monoclinic intermetallic Ni4Cu3Ga2 (C2/m) / ML-r2SCAN / imaginary part of the interband dielectric function at 1.5 eV 21.2
YMg5Si (P4/nmm) / ML-r2SCAN / imaginary part of the interband dielectric function at 1.5 eV 30.5